Machine-learning estimates (not simulated directly):

Calculations on Sr5Cu2Sn10(10-1) (Cm) with ML-r2SCAN+rVV10 yield a work function of 3.5 eV.
With ML-DFT (r2SCAN), we obtain for Hf4Mg14GeBi(011) (Immm) a work function of 3.7 eV.
Calculations on the (001) surface of MgSn2Pt2Au (Pm) with ML-DFT (r2SCAN) yield a work function of 4.4 eV.
With ML-DFT (r2SCAN), we obtain for Mg4TiMo3O12(104) (P4/mmm) a work function of 4.4 eV.
Calculations on the (11-3) surface of Hf2MnCrGaW7 (P2/m) with ML-DFT (r2SCAN) yield a work function of 4.3 eV.
With ML-DFT (r2SCAN), we obtain for La2Zn(10-10) (P63/mmc) a work function of 2.8 eV.
With ML-DFT-PBEsol, we obtain for Sc5CuGe3(10-10) (P63/mcm) a work function of 4.2 eV.
Calculations on the (10-11) surface of Ca2Pd3Si (R-3m) with ML-DFT (r2SCAN) yield a work function of 2.7 eV.